Neural-network predictions for possibly hypothetical materials (not first-principles results).

ordered TiSnW0.5Mo0.5O7 (P-1, triclinic) / ML-r2SCAN+rVV10 / mean electron effective mass: 1.26 m_e
CaHPN3·H2N (P21/c) / ML-r2SCAN+rVV10 / mean electron effective mass: 1.14 m_e
Te20H15NO3 (P-1, triclinic) / ML-r2SCAN+rVV10 / mean electron effective mass: 0.65 m_e
NaLaGeO4 (Pbcn, orthorhombic) / ML-r²SCAN / mean electron effective mass: 0.49 m_e
Sn2RhF6 (P42/mnm) / ML-r²SCAN / mean electron effective mass: 6.3 m_e
NaGa(NH2)4 (P2_1/c, monoclinic) / ML-r2SCAN+rVV10 / mean electron effective mass: 0.47 m_e
CsRbGeOS2 (C2/m, monoclinic), carriers: electrons / ML-HSE06 with spin-orbit coupling where it matters, over all directions / mean electron effective mass: 0.43 m_e
triclinic ZnMoO4 / ML-r²SCAN / mean electron effective mass: 6.0 m_e
ZnSO4 (I-4) / ML-r2SCAN+rVV10 / mean electron effective mass: 0.58 m_e
BaNiTe2 (Pm, monoclinic) / ML-r2SCAN+rVV10 / mean electron effective mass: 0.64 m_e
CsRb2TlI4 (P2/m, monoclinic) / ML-r2SCAN+rVV10 / mean electron effective mass: 0.57 m_e
Sr7CdSn8F48 (Fm-3m, cubic) / ML-r²SCAN / mean electron effective mass: 0.73 m_e
BaGa2As2O7 (Pnma, orthorhombic) / ML-r2SCAN+U / mean electron effective mass: 1.46 m_e
Sr3Y2Cu2PtO10 (C2/m) / ML-r²SCAN / mean electron effective mass: 20.0 m_e
Pd3OF11 (P-1, triclinic) / ML-r2SCAN+U+rVV10 / mean electron effective mass: 7.8 m_e
C13H7MnNO5 (P-1, triclinic) / ML-r2SCAN+rVV10 / mean electron effective mass: 6.0 m_e